Estimated by a model fitted to DFT

formula & case & functional & result \\
\hline
silicon & C on Si's site next to Pd on Si's site & ML-predicted HSE06 & binding energy for C_Si(0) + Pd_Si(0) → C_Si–Pd_Si(0) 0.62 eV \\
monoclinic ZrO2 & F_O-K_i complex & surrogate HSE06 & charge-conserving binding energy for F_O(+1) + K_i(+1) → F_O–K_i(+2) -0.11 eV \\